Machine-learning estimates, not calculations

4H-silicon carbide in P6₃mc, hexagonal, defect pair of a vanadium substitutional on Si and a Be substitutional on C by estimated HSE => binding energy (energy cost of separating the pair) for neutral pair from neutral constituents 1.84 eV